Machine-learning estimates, not calculations

When the Li-Li pair (Li_Mo–Li_Mo) in 2H-MoS2 [P63/mmc] is calculated with ML-hybrid DFT (HSE06) (remark: shallow levels aren't counted), the transition level above valence band (0/-1) is 0.17 eV.